# Learned estimates of DFT results for possibly hypothetical materials (not calculations)

C4H10INO (P21/c, no. 14) | ML-DFT (r2SCAN) | mean linear thermal expansion at 300 K 27.0 ppm/K
gallium ruthenium aluminum germanide GaRu2Al2Ge (P4/mmm, no. 123) | ML-DFT (r2SCAN) | mean linear thermal expansion at 300 K 11.3 ppm/K
hafnium zirconium carbide Hf2Zr13C12 (P-6m2, no. 187) | ML-r²SCAN, quasi-harmonic to first order | mean linear thermal expansion at 300 K by r2SCAN 5.6 10⁻⁶/K
strontium yttrium iridium oxide Sr3YIrO6 (Cc, no. 9) | ML-r²SCAN, quasi-harmonic to first order | mean linear thermal expansion at 300 K by r2SCAN 10.3 10⁻⁶/K
Pr9Sm2YAs8N4 (C2/m) | ML-r²SCAN, quasi-harmonic to first order | mean linear thermal expansion at 300 K by r2SCAN 9.6 10⁻⁶/K
Y21In7Ge3N32 (P-1, no. 2) | ML-DFT (r2SCAN) | mean linear thermal expansion at 300 K 7.8 ppm/K
Hf6Be9Ag2Bi9 (Pm) | ML-r²SCAN+rVV10 | mean linear thermal expansion at 300 K 11.3 ppm/K
lanthanum iridium boride LaIr6B4 (P6/mmm, no. 191) | ML-r²SCAN, quasi-harmonic to first order | mean linear thermal expansion at 300 K by r2SCAN 6.2 10⁻⁶/K
Sc7NiI4Bi4 (P4/mmm) | ML-r²SCAN, quasi-harmonic to first order | mean linear thermal expansion at 300 K by r2SCAN 16.6 10⁻⁶/K
ZrVW (Imma) | ML-DFT (r2SCAN) | mean linear thermal expansion at 300 K 5.6 ppm/K
HgAs2O6 (P-31m, no. 162) | ML-r²SCAN, quasi-harmonic to first order | mean linear thermal expansion at 300 K by r2SCAN 7.3 10⁻⁶/K
intermetallic Ba2In17 (R-3m, no. 166) | ML-r²SCAN, quasi-harmonic to first order | mean linear thermal expansion at 300 K by r2SCAN 22.2 10⁻⁶/K
Y2SiO5 (C2/c, no. 15) | ML-DFT (r2SCAN) | mean linear thermal expansion at 300 K 5.6 ppm/K
Ag2Ga3AsSe4 (R-3m, no. 166) | ML-r²SCAN+rVV10, quasi-harmonic to first order | mean linear thermal expansion at 300 K by r2SCAN 10.5 10⁻⁶/K
intermetallic Lu7Pt3 (P-43m, no. 215) | ML-r²SCAN, quasi-harmonic to first order | mean linear thermal expansion at 300 K by r2SCAN 10.7 10⁻⁶/K
PPtSb (P213) | ML-DFT (r2SCAN) | mean linear thermal expansion at 300 K 6.5 ppm/K
Y4Fe9Sn3Pb2 (I212121) | ML-r²SCAN, quasi-harmonic to first order | mean linear thermal expansion at 300 K by r2SCAN 12.2 10⁻⁶/K
barium iron arsenide BaFe2As2 (P-31m, no. 162) | ML-r²SCAN, quasi-harmonic to first order | mean linear thermal expansion at 300 K by r2SCAN 13.2 10⁻⁶/K
Ca2TeS (I-42d, no. 122) | ML-r²SCAN+rVV10 | mean linear thermal expansion at 300 K 5.6 ppm/K
calcium palladium oxide Ca2Pd3O8 (C2/m, no. 12) | ML-r²SCAN+U | mean linear thermal expansion at 300 K 5.9 ppm/K
RaSr4HfB2I6O7 (P4mm, no. 99) | ML-DFT (r2SCAN) | mean linear thermal expansion at 300 K 16.8 ppm/K
Sc15CrSi3Ge3Pt6 (Cmcm, no. 63) | ML-DFT (r2SCAN) | mean linear thermal expansion at 300 K 10.6 ppm/K
PuO2 (Cmcm) | ML-r²SCAN, quasi-harmonic to first order | mean linear thermal expansion at 300 K by r2SCAN 7.1 10⁻⁶/K
intermetallic InZn3 (Pm, no. 6) | ML-DFT (r2SCAN) | mean linear thermal expansion at 300 K 24.5 ppm/K